Machine-learning estimates, not calculations

When the P_Ga-W_In complex in InGaZnO4 (space group P2/m) (an ordered alloy) is calculated with ML-estimated HSE06 (remark: shallow levels aren't counted), the +3/+1 level below the conduction band minimum is 0.33 eV.

We ran estimated HSE06 on a complex of a potassium interstitial and a sodium atom at an interstitial site in 4H-SiC (space group P63mc) (remark: shallow levels aren't counted) and found that its +2/0 thermodynamic level below the CBM is 0.13 eV.

We ran ML-estimated HSE06 on the 1NN complex of Se at a site normally held by O with N occupying one O site in MgO (space group Fm-3m) (remark: shallow levels aren't counted) and found that its +3/+2 level below the conduction band minimum is 5.92 eV.

When Hf on the O sublattice paired with a single Mo atom replacing Hf at nearest-neighbour distance in o-HfO2 (space group Pca21) is calculated with ML-predicted HSE06 (remark: shallow levels aren't counted), the +4/+2 level below the conduction band minimum is 3 eV.

We ran ML-estimated HSE06 on a vacancy of Ga next to interstitial Li in β-Ga2O3 (remark: shallow levels aren't counted) and found that its transition level below conduction band (-1/-2) is 2.47 eV.

When a nearest-neighbor pair of substitutional Cu on the Sn sublattice and B at a Sn site in rutile SnO2 is calculated with ML-predicted HSE06 (remark: shallow levels aren't counted), the depth of the +2/+1 level below the CBM is 2.7 eV.

When an empty C lattice site adjacent to Cr at an interstitial site in diamond (C) is calculated with ML-estimated HSE06 (remark: shallow levels aren't counted), the transition level below conduction band (0/-1) is 1.94 eV.

When the Cr_i-Mn_i complex in bixbyite In2O3 is calculated with estimated HSE06 (remark: shallow levels aren't counted), the +2/+1 transition level relative to the CBM (downward) is 0.58 eV.